Surrogate-model predictions

Co2Al9 (001)/ZnIn2Te4 (001) | surrogate r²SCAN+rVV10 (remark: this method failed a lab check: work of separation) | ideal work of separation 1.29 J/m^2
Y5Si3 (0001)/Zr3Al3C5 (0001) | surrogate r²SCAN+rVV10 | ideal work of separation 2.28 J/m^2
Fm-3m Ag(110) on Fd-3m LuRh2(100) | surrogate r²SCAN+rVV10 | ideal work of separation 2.81 J/m^2
TiC (100)/AlSb (100) | surrogate r²SCAN+rVV10 (remark: this method failed a lab check: work of separation) | ideal work of separation 1.32 J/m^2
Nb3Te (110)/SrIn2P2 (0001) | surrogate r²SCAN+rVV10 (remark: this method failed a lab check: work of separation) | ideal work of separation 2.98 J/m^2
IrGe (001)/Ag (111) | surrogate r²SCAN+rVV10 | ideal work of separation 2.06 J/m^2
Mo2C (101)/Ti2N (110) | surrogate r²SCAN+rVV10 | ideal work of separation 6.05 J/m^2
TiIr3 (110)/AlSb (110) | surrogate r²SCAN+rVV10 (remark: this method failed a lab check: work of separation) | ideal work of separation 3.12 J/m^2
Ta (110)/InTe (111) | surrogate r²SCAN+rVV10 | ideal work of separation 2.44 J/m^2
P-31m Ta2N(10-10) on Pca21 HfO2(100) | surrogate r²SCAN+rVV10 (remark: this method failed a lab check: work of separation) | ideal work of separation 3.26 J/m^2
Ca3SnO (110)/CaWO4 (101) | surrogate r²SCAN+rVV10 | ideal work of separation 0.92 J/m^2
Fe2B (001)/VH2 (111) | surrogate r²SCAN+rVV10 | ideal work of separation 4.02 J/m^2
R-3m Sb(0001) on Pm-3m NdHg(110) | surrogate r²SCAN+rVV10 | ideal work of separation 1.24 J/m^2
LaRu2 (100)/SrTiO3 (110) | surrogate r²SCAN+rVV10 (remark: this method failed a lab check: work of separation) | ideal work of separation 1.59 J/m^2
CoSi2 (111)/Ta5B6 (010) | surrogate r²SCAN+rVV10 | ideal work of separation 4.07 J/m^2
P63/mmc Zr(0001) on I-4 Zr3Te(101) | surrogate r²SCAN+rVV10 | ideal work of separation 2.93 J/m^2
hexagonal MoS2 (0001)/B6As (0001) | surrogate r²SCAN+rVV10 | ideal work of separation 1.33 J/m^2
RbLuSe2 (10-14)/NaBr (110) | surrogate r²SCAN+rVV10 | ideal work of separation 0.4 J/m^2
Hf5Ge3 (10-10)/CuS2 (100) | surrogate r²SCAN+rVV10 | ideal work of separation 4.07 J/m^2
SmSF (001)/CuCl (100) | surrogate r²SCAN+rVV10 | ideal work of separation 0.72 J/m^2
Pnma Cr3C(010) on Pm-3m MgPd(111) | surrogate r²SCAN+rVV10 | ideal work of separation 3.87 J/m^2
Pnma SrCaSi(101) on Pna21 ZnCl2(110) | surrogate r²SCAN+rVV10 | ideal work of separation 1.39 J/m^2
Ir3Si4 (100)/SrBi2Ta2O9 (100) | surrogate r²SCAN+rVV10 (remark: this method failed a lab check: work of separation) | ideal work of separation 2.25 J/m^2
Co2FeSi (110)/Sr3SnO (100) | surrogate r²SCAN+rVV10 | ideal work of separation 2.09 J/m^2
Ga(010) on HfN(001) (rock salt structure) | surrogate r²SCAN+rVV10 (remark: this method has passed no lab check, and failed one on pairs that react) | ideal work of separation 2.11 J/m^2
ZnSe2 (100)/SrHCl (001) | surrogate r²SCAN+rVV10 | ideal work of separation 0.22 J/m^2
CsGeI3 (11-20)/RbBr (110) | surrogate r²SCAN+rVV10 | ideal work of separation 0.2 J/m^2
MnIr (112)/SrBi2O4 (100) | surrogate r²SCAN+rVV10 (remark: this method failed a lab check: work of separation) | ideal work of separation 1.24 J/m^2
Pnma PtSi(100) on P63/mmc SrIn2P2(0001) | surrogate r²SCAN+rVV10 (remark: this method failed a lab check: work of separation) | ideal work of separation 2.31 J/m^2
VB (001)/bcc W (100) | surrogate r²SCAN+rVV10 | ideal work of separation 5.89 J/m^2
LiZn (111)/hexagonal La (0001) | surrogate r²SCAN+rVV10 | ideal work of separation 1.47 J/m^2
Pm-3m ThRh3(111) on Pm-3m SrHg(110) | surrogate r²SCAN+rVV10 | ideal work of separation 2.21 J/m^2